| Formula | Space group | Case | Theory | Electron affinity χ [eV] |
|---|---|---|---|---|
| CsHf2Br9 | P2/c | (010) surface, from the bulk band edges | ML-r²SCAN+rVV10 | 3.62 |
| NaInGeS4 | I-4 | (100) surface, from the bulk band edges | ML-DFT-r2SCAN | 4.09 |
| LaAuOS | P21 | (001) surface, from the bulk band edges | ML-DFT-HSE06 | 3.57 |
| Na2BiAcF8(012) slab | Pmmm | from the bulk band edges | ML-DFT-HSE06 | 1.76 |
| RaCoO2 | Cmcm | (112) surface, from the bulk band edges | ML-DFT-r2SCAN | 1.38 |
| AuPtF5(110) slab | P4_2/mnm | from the bulk band edges | ML-DFT-r2SCAN | 7.02 |
| Ca3Zr2Zn5Bi4O18(101) slab | P-1 | from the bulk band edges | ML-DFT-r2SCAN | 2.44 |
| CrFe2(AsO4)2(OH)2(201) slab | C2/m | from the bulk band edges | ML-DFT-HSE06 | 4.88 |